Rough figures, taken from calculations and perturbed at random

| Formula | Symmetry | System | Theory | Remark | Result |
|---|---|---|---|---|---|
| m-ZrO2 | - | Zr-site Ga adjacent to O-site Cl (GaZr–ClO) | approximate DFT-HSE06 | - | E(0/2−) - E_VBM 4.75 eV |
| alpha-quartz SiO2 | P3221 | B on Si's site next to P on Si's site | approximate DFT-HSE06 | the host may rearrange around B_Si–P_Si(-2) | E(0/2−) - E_VBM 7.18 eV |
| GaP | - | vacancy on the Ga sublattice adjacent to Ga-site Cd (VGa–CdGa) | approximate DFT-HSE06 | Cd_Ga–v_Ga(0) can rearrange into a lower defect; the host may rearrange around Cd_Ga–v_Ga(0); Cd_Ga–v_Ga can rearrange into a lower defect; v_Ga can rearrange into a lower defect | complex binding energy (neutral defects, isolated defects minus complex) 1.71 eV |
| MgO | - | C diffusing interstitially, 4+ charge state | approximate DFT-r2SCAN | - | E_m (3D) 2.57 eV |
| InGaZnO4 | P2/m | Ga on Zn's site next to interstitial O, an ordered alloy | approximate DFT-HSE06 | - | complex binding energy ((Ga_Zn-O_i)^- from Ga_Zn^+ + O_i^2-, isolated defects minus complex) 1.58 eV |
| wurtzite GaN | P63mc | vacancy of Ga next to interstitial F | approximate DFT-HSE06 | v_Ga–F_i(0) can rearrange into a lower defect; v_Ga–F_i can rearrange into a lower defect; F_i can rearrange into a lower defect | complex binding energy ((V_Ga-F_i)^0 from V_Ga^+ + F_i^-, isolated defects minus complex) 3.09 eV |
| rutile SnO2 | - | H interstitial defect adjacent to Sn-site Ta (H_i–Ta_Sn) | approximate DFT-HSE06 | - | complex binding energy ((Ta_Sn-H_i)^2+ from Ta_Sn^+ + H_i^+, isolated defects minus complex) -0.11 eV |
| 4H-SiC | - | vacancy on the Si sublattice adjacent to Si-site B (VSi–BSi) | approximate DFT-HSE06 | B_Si–v_Si(-4) may not be converged; B_Si–v_Si can rearrange into a lower defect | E(3−/4−) - E_VBM 3.21 eV |